Predictions of a model fitted to DFT for possibly hypothetical materials (not calculations)

SnFe2SiO6 (space group C2/c)
functional: ML-r²SCAN
remark: without LO-TO splitting
highest zone-center phonon: 961 cm⁻¹

LiSr₇W₁₆O₄₈ (space group No. 1)
functional: ML-r²SCAN+U
remark: without LO-TO splitting
highest zone-center phonon: 896 cm⁻¹

Mn(SCO)₂ (space group No. 12)
functional: ML-r²SCAN+rVV10
remark: without LO-TO splitting
highest zone-center phonon: 1965 cm⁻¹

Ca2SnO4 (space group Imma)
functional: ML-r²SCAN
remark: without LO-TO splitting
highest zone-center phonon: 626 cm⁻¹